* Ca31TiRhV15O72 (P3): ML-HSE06 hybrid DFT estimated band gap with spin-orbit coupling 2.86 eV
* Pa-3 PtP₂(110)/R-3c GaBO₃(10-14): ML-r²SCAN+rVV10 with HSE06 band edges conduction offset (film less substrate) -1.31 eV
* Ba2LaAu3Sb4 (P-4m2): ML-r²SCAN+rVV10 rms Fermi velocity 6.13 ×10⁵ m/s
* HC₄Al₂B₈O₁₈Br₃ (P4₂nm): ML-r2SCAN meta-GGA density 2.40 g/cm³
* HgCd₇Mn₈Se₁₆ (Pbca): ML-HSE06 hybrid DFT magnetisation 0.000 T
* Fe₃Pb₃SbSi₂O₁₄ (P321): ML-HSE06 hybrid DFT estimated band gap with spin-orbit coupling 3.54 eV
* PbNb₂O₆ (lead metaniobate) (Pbcn): ML-r2SCAN meta-GGA elastic constant (C66) 43.7 GPa
* LaMg19NbPt10Au4 (Im-3m): ML-r2SCAN meta-GGA density 9.3 g/cm³